| Crystal | Theory | Result |
|---|---|---|
| Cs2Se3(110) (Cmc21)/PdS(001) (P42/m) | ML-r2SCAN+rVV10 with HSE06 band edges | VBO (Cs2Se3 − PdS) 0.18 eV |
| ZnS(110) (F-43m)/Mg2Si(110) (Fm-3m) | ML-r2SCAN+rVV10 with HSE06 band edges | VBO (ZnS − Mg2Si) -1.90 eV |